This document contains no calculations or measurements, only machine-learned estimates of what each named method would give. Some random noise has been added.

For reference, the estimated DFT (r2SCAN) dopant segregation energy (best interface site relative to the semiconductor interior, negative if the interface is preferred) for the NbCrN/Si(100) interface with the Ni_i defect (remark: an idealized interface) is -1.9 eV.
For a system consisting of the V₃Sn (relaxed from COD 1540204)/Si(110) heterointerface hosting substitutional beryllium on the Si site (remark: an idealized interface), the estimated DFT (r2SCAN) bulk-to-interface transfer energy (dopant energy at the best interface site minus that in the semiconductor) is -1.51 eV.
We consider the hydrogen interstitial at an interface site in the TiPdGe (relaxed from COD 8102974)/Si(100) stack (remark: an idealized interface), for which the estimated DFT (r2SCAN) segregation energy (best interface site versus semiconductor bulk, negative values favour pile-up) is -0.7 eV.
The estimated DFT (r2SCAN) data give the bulk-to-interface transfer energy (dopant energy at the best interface site minus that in the semiconductor) for an interface between Ga and Si(100) containing the zinc interstitial (remark: an idealized interface) as -1.40 eV.
